Crystal	Space group	System	Method	Remark	Result
Au(111) [Fm$\bar{3}$m]/InN(10$\bar{1}$0) [P6$_{3}$mc] stack	-	-	ML-r2SCAN+rVV10 with HSE06 band edges	this method failed a lab check	n-type barrier height -0.45 eV
Nb5Sn7	I4mm	(110) surface	ML-DFT (r2SCAN)	-	workfunction 4.21 eV
Hf2Ti2ZnGaCo2	I-42m	-	ML-DFT (r2SCAN)	-	shear modulus G 60 GPa
Na2ZnO2	I4/mmm	O vacancy	ML-DD-RSH-CAM	further charges may be stable	trap level E$_{t}$ − E$_{v}$ (+/0) 3.54 eV
Cu5SiTe7P	P2	-	ML-hybrid DFT (HSE06)	-	predicted band-gap energy 0.17 eV
BaF$_{2}$	Pnma	yttrium incorporated on the barium sublattice	ML-r2SCAN with HSE06 band edges	further charges may be stable	trap level E$_{t}$ − E$_{v}$ (+/0) 8.31 eV
YNiIrGe$_{2}$	P4/nmm	-	ML-DFT (r2SCAN)	-	B$_{0}$ 153 GPa
BaAg$_{2}$SnSeS$_{3}$	P1	germanium incorporated on the sulfur sublattice, in the growth that favours it most	ML-r2SCAN+rVV10 with HSE06 band edges	further charges may be stable	defect formation energy with E$_{F}$ halfway between the VBM and CBM 2.27 eV
Cs$_{2}$TlNi$_{4}$F$_{14}$	C2/m	-	ML-r2SCAN+U	-	formation energy -2.34 eV atom⁻¹
orthorhombic Ni$_{2}$Si	-	interchange of one Ni atom and one Si atom, charge: 0	ML-DFT (r2SCAN)	-	swap energy ΔE$_{swap}$ for two nearby atoms 2.40 eV
amorphous SiO$_{2}$/HfO$_{2}$ stack with an oxide layer whose cations are 75% polonium and 25% titanium	-	-	ML-DFT (r2SCAN)	a learned potential made the glass; this method failed a lab check; the HfO2 is largely crystalline	gate threshold voltage shift -0.826 V
SrAgIn2	P21/m	(100) surface	ML-DFT (r2SCAN)	-	γ$_{surf}$ 0.71 J/m^2